Properties predicted by machine learning for known or invented materials (not simulated directly).

formula	functional	valence band offset of Cu<sub>2</sub>CdSnTe<sub>4</sub> with respect to PbSnF<sub>6</sub> [eV]
stannite Cu<sub>2</sub>CdSnTe<sub>4</sub>(001) on top of PbSnF<sub>6</sub>(11-20) [R-3]	ML-r2SCAN+rVV10 with HSE06 band edges	4.55